ML-r2SCAN gives Y5AuZn2 (I4/mcm) a formation energy per atom of -0.43 eV/atom.

ML-HSE06 + spin-orbit coupling predicts that AlP/AlAs0.4375P0.5625 on In0.25Ga0.75As(110) (remark: this method failed a lab check) has a conduction band offset ΔE_c (positive if lower in AlP) of 0.14 eV.

ML-r2SCAN with HSE06's shift gives amorphous AlSiON (23.5 at.% Al, 17.7 at.% Si, 35.3 at.% O and 23.5 at.% N) (remark: a learned potential made the glass; this method failed a lab check) an estimated Tauc optical gap of 5.07 eV.

ML-r2SCAN gives ZnTl2GeS4 (I-42m, No. 121) an electronic part of the relative permittivity at the r²SCAN level of 7.13.

ML-r2SCAN with HSE06 band edges gives a Sc-site vacancy (VSc) in ScRbO2 (P63/mmc, No. 194) (optimal growth conditions for forming the defect) (remark: further charges may be stable) a formation energy with the Fermi level at midgap of 1.44 eV.

ML-HSE06 + spin-orbit coupling predicts that a Zn0.25Cd0.375Mg0.375S/GaAs heterostructure, (001) orientation, at the in-plane lattice constant of InAs (remark: this method failed a lab check) has a conduction band offset ΔE_c (positive if lower in Zn0.25Cd0.375Mg0.375S) of -0.45 eV.

ML-r2SCAN predicts that Li2Mo2O7 (lithium dimolybdate) (P-1, No. 2) (remark: without LO-TO splitting) has a top zone-centre optical mode of 969 cm-1.

ML-r2SCAN+rVV10 gives the (130) surface of Y21Ge3P5S10 (Cmcm) an E_surf of 1.05 J/m^2.

ML-HSE06 predicts that a neutral O-site vacancy (VO) in NiGeO3 (C2/c, No. 15) (O-rich) has a defect formation enthalpy ΔH_f of 3.47 eV.

ML-r2SCAN predicts that NbMg2AlN4 (Pmn21, No. 31) has a hole effective mass of 2.05 mₑ.

ML-r2SCAN with HSE06 band edges predicts that NbIr on AlGaN2(10-10) (remark: this method failed a lab check) has a Schottky barrier to the conduction band of 1.79 eV.

ML-PBEsol predicts that La3Ta3B3N5 (P-3m1) has an intrinsic resistivity at 300 K of 35.9 μΩ-cm.

ML-r2SCAN+rVV10 gives the (0 1 -1) facet of C2H7YO8S (P-1, No. 2) (from the bulk band edges) an ionization potential of 7.42 eV.

ML-r2SCAN+rVV10 gives Ca6Pu9Se8S16 (C2/c) a formation energy per atom of -1.98 eV/atom.

ML-r2SCAN+U and HSE06 gives Pt2SrO3 (Immm, No. 71) a high-frequency dielectric constant of 6.48.

ML-r2SCAN predicts that Rh2LaSi2 (P31m, No. 157) has a B_0 of 132 GPa.